Machine-learning estimates, not calculations

ML-predicted HSE06 run on θ-Al2O3, F_O-C_i complex finished: binding energy of the 0 complex = 1.4 eV
estimated HSE06 run on 4H-SiC, interstitial Na next to the Na_i defect (remark: shallow levels aren't counted) finished: distance of the +2/0 level below the conduction band = 0.13 eV
ML-predicted HSE06 run on monoclinic HfO2, iron on the hafnium site paired with an extra, interstitial lithium atom (remark: shallow levels aren't counted) finished: ε(+2/+1) − E_V = 0.39 eV